Surrogate-model predictions for possibly hypothetical materials (not simulated directly).

SrKSb [Pnma] (at 300 K) was studied in ML-DFT (r2SCAN), where its isotope-pure lattice thermal conductivity (LTC) equals 1.16 W m⁻¹ K⁻¹.
TlLaSe2 [R-3m] was studied in ML-DFT (r2SCAN), where its direction-averaged phonon thermal conductivity of the isotopically pure crystal at 300 K from the Boltzmann transport equation with r2SCAN equals 1.21 W m⁻¹ K⁻¹.
Sm$_2$ZnS$_2$O$_{14}$Te$_2$ [P$\bar{1}$] (temperature: 300 K) was studied in ML-DFT (r2SCAN), where its isotope-pure lattice thermal conductivity (LTC) equals 1.36 W m⁻¹ K⁻¹.
Within ML-DFT (r2SCAN), Bi$_{21}$Lu$_8$La$_3$O$_{48}$ [P1] is found to have a direction-averaged phonon thermal conductivity of the isotopically pure crystal at 300 K from the Boltzmann transport equation with r2SCAN of 1.41 W m⁻¹ K⁻¹.
lithium magnesium orthosilicate [Pmn2$_1$] was studied in ML-DFT (r2SCAN), where its direction-averaged phonon thermal conductivity of the isotopically pure crystal at 300 K from the Boltzmann transport equation with r2SCAN equals 18.2 W m⁻¹ K⁻¹.
Within ML-DFT (r2SCAN), MgSi$_5$Ag$_2$O$_{12}$ [Pbam] (temperature: 300) is found to have a direction-averaged phonon thermal conductivity of the isotopically pure crystal at 300 K from the Boltzmann transport equation with r2SCAN of 1.83 W m⁻¹ K⁻¹.
Within ML-r2SCAN+rVV10, mercury indium sulfide [Fd$\bar{3}$m] (temperature: 300) is found to have a direction-averaged phonon thermal conductivity of the isotopically pure crystal at 300 K from the Boltzmann transport equation with r2SCAN of 1.73 W m⁻¹ K⁻¹.
Sm2S3 [Fddd] (at 300 K) was studied in ML-r2SCAN+rVV10, where its isotope-pure lattice thermal conductivity (LTC) equals 3.6 W m⁻¹ K⁻¹.
Al3Rh5O12 [R3] (temperature: 300) was studied in ML-DFT (r2SCAN), where its direction-averaged phonon thermal conductivity of the isotopically pure crystal at 300 K from the Boltzmann transport equation with r2SCAN equals 29.3 W m⁻¹ K⁻¹.
Within ML-r2SCAN+rVV10, GaZn$_2$CuTe$_4$ [Pc] (temperature: 300) is found to have a direction-averaged phonon thermal conductivity of the isotopically pure crystal at 300 K from the Boltzmann transport equation with r2SCAN of 10.9 W m⁻¹ K⁻¹.
TbOBr [P4/nmm] (temperature: 300 K) was studied in ML-DFT (r2SCAN), where its isotope-pure lattice thermal conductivity (LTC) equals 6.0 W m⁻¹ K⁻¹.
MoMg$_3$N$_4$ [P$\bar{6}$m2] (temperature: 300 K) was studied in ML-DFT (r2SCAN), where its isotope-pure lattice thermal conductivity (LTC) equals 32.3 W m⁻¹ K⁻¹.
Within ML-DFT (r2SCAN), C$_{11}$H$_{14}$N$_4$ [P$\bar{1}$] is found to have a direction-averaged phonon thermal conductivity of the isotopically pure crystal at 300 K from the Boltzmann transport equation with r2SCAN of 1.56 W m⁻¹ K⁻¹.
Sn$_2$ZrCa$_3$O$_9$ [P1] (temperature: 300 K) was studied in ML-DFT (r2SCAN), where its isotope-pure lattice thermal conductivity (LTC) equals 5.2 W m⁻¹ K⁻¹.
InKCs$_2$F$_6$ [Fm$\bar{3}$m] (temperature: 300 K) was studied in ML-DFT (r2SCAN), where its isotope-pure lattice thermal conductivity (LTC) equals 0.94 W m⁻¹ K⁻¹.
Within ML-r2SCAN+rVV10, Al$_2$Ba$_5$As$_6$ [Pbam] is found to have a direction-averaged phonon thermal conductivity of the isotopically pure crystal at 300 K from the Boltzmann transport equation with r2SCAN of 1.97 W m⁻¹ K⁻¹.